# Neural-network predictions for possibly hypothetical materials

HfITa2O7 [C2] | ML-r2SCAN+U and HSE06 | ion-clamped dielectric constant 5.04
La$_2$Zr$_2$O$_7$(110) (Fd$\bar{3}$m) covered by NdCd(110) (Pm$\bar{3}$m) | ML-r2SCAN+rVV10 (remark: this method failed a lab check) | work of separation 1.05 J/m^2
S$_4$SnTl$_2$Zn(110) [I$\bar{4}$2m, #121] | ML-r2SCAN+rVV10 | VBM depth below vacuum 4.84 eV
ScPt$_3$(100) (Pm$\bar{3}$m)/GaAs(110) (F$\bar{4}$3m) | ML-r2SCAN+rVV10 with HSE06 band edges (remark: this method failed a lab check) | Schottky barrier to the conduction band 0.67 eV
ZrOs/β-Ga$_2$O$_3$(100) | ML-r2SCAN with HSE06 band edges (remark: this method failed a lab check) | Schottky barrier to the conduction band 0.10 eV
Mo(110)/In$_2$O$_3$(110) (bixbyite type) | ML-r2SCAN+rVV10 with HSE06 band edges | Schottky barrier to the conduction band -0.58 eV
amorphous 81SiO₂-11.3TiO₂-5.1CaO-2.6Al₂O₃ (mol%) | ML-r2SCAN with HSE06's shift (remark: a learned potential made the glass; this method failed a lab check) | predicted Tauc band gap 4.84 eV
Ca$_3$Ta on an amorphous SiO$_2$ substrate | ML-r2SCAN (remark: a learned potential made the glass) | work per unit area to separate the interface without relaxation 3.09 J/m^2
Pb(111) on SrO-ended SrTiO3(001) (cubic perovskite structure) | ML-r2SCAN+rVV10 with HSE06 band edges | Schottky barrier to the conduction band 1.23 eV
InAs0.625P0.375/Al0.75Ga0.25Sb on GaSb(001) | ML-HSE06 + SOC (remark: this method failed a lab check) | ΔE$_v$ (InAs$_{0.625}$P$_{0.375}$ relative to Al$_{0.75}$Ga$_{0.25}$Sb) -0.38 eV
Ca2Ni6GeC [R-3m], (21-31) surface | ML-r2SCAN+rVV10 | surface formation energy 1.76 J/m^2
V$_2$Ga$_5$/c-BN(001) | ML-r2SCAN with HSE06 band edges (remark: this method failed a lab check) | Schottky barrier to the conduction band 3.06 eV
carbon [P6$_3$/mmc, #194], Sn as a dilute alloying solute | ML-r2SCAN+rVV10 | dissolution energy from the elemental solute 7.28 eV
barium fluorobromide [P4/nmm, #129], vacancy on the F sublattice | ML-DD-RSH-CAM (remark: further charges may be stable) | acceptor ionization energy (0/−) 7.01 eV
amorphous RaCaO$_2$/1L MoTe$_2$ | ML-r2SCAN with hybrid band edges (remark: a learned potential made the glass; this method failed a lab check) | electron barrier height 2.23 eV
junction between KNbO$_3$ and Sr$_{0.5}$Ca$_{0.5}$Zr$_{0.75}$Ti$_{0.25}$O$_3$, (001) orientation, at the in-plane lattice constant of Ba$_{0.5}$Pb$_{0.5}$HfO$_3$ | an ML model of a dielectric-dependent hybrid + SOC (remark: this method failed a lab check) | ΔE$_c$ (Sr$_{0.5}$Ca$_{0.5}$Zr$_{0.75}$Ti$_{0.25}$O$_3$ relative to KNbO$_3$) 1.40 eV
AgAl$_4$CdCoRu$_2$Y$_5$ [I4mm, #107] | ML-r2SCAN | ω$_p$ 2.72 eV
Al$_2$BaO$_6$Ti [P2$_1$/c, #14] | ML-HSE06 | static k value 13.3
BiI$_4$Te$_2$(01$\bar{1}$) [P$\bar{1}$, #2], from the bulk band edges | ML-r2SCAN+rVV10 | VBM depth below vacuum 6.25 eV
Ba$_2$In$_3$Mg$_5$ [Ibam, #72] | ML-r2SCAN | predicted band gap 0.00 eV
Rb2PdBi2 [Cmcm] | ML-r2SCAN | ε$_∞$ (r2SCAN) 10.0
NbAs(101) (I4$_1$md)/SiO$_2$(101) (I$\bar{4}$2d) | ML-r2SCAN+rVV10 with HSE06 band edges (remark: this method failed a lab check) | Schottky barrier to the conduction band 3.04 eV
NbTi [P4/nmm, #129] | ML-r2SCAN | ω$_p$ 5.05 eV
Pb(111)/zircon-structured ScPO$_4$(100) | ML-r2SCAN+rVV10 (remark: this method failed a lab check) | work of separation 0.36 J/m^2
BiOSr$_3$ [Pm$\bar{3}$m, #221] | ML-r2SCAN (remark: without LO-TO splitting) | ω$_{max}$(Γ) 262 cm⁻¹
Nd$_2$SiTe(001) [I4$_1$/amd, #141] | ML-r2SCAN+rVV10 | WF 3.88 eV
AgAs$_2$Pd$_3$ [Ibam, #72] | ML-r2SCAN | ω$_p$ 3.86 eV
Ba$_3$Cu$_4$SrTe$_8$ [C2/m, #12], Sr diffusion via vacancies, ion charge: 2, path: the easiest | ML-r2SCAN on a learned potential's paths | diffusion barrier 1.44 eV
amorphous Si84Lu16 oxide | ML-r2SCAN+rVV10 (remark: a learned potential made the glass) | elastic modulus 69 GPa
TaC on AlGaN2(10-10) | ML-r2SCAN | interfacial energy 1.51 J/m^2
KScSeS [R3m], at 300 K | ML-r2SCAN | isotopically pure lattice thermal conductivity 4.3 W/(m·K)
amorphous SiO$_2$–HfO$_2$ dielectric stack incorporating a layer of Ra–Y–O with cation fractions of 75% Ra and 25% Y | ML-r2SCAN (remark: a learned potential made the glass; this method failed a lab check; the HfO2 is largely crystalline) | ΔVt -0.968 V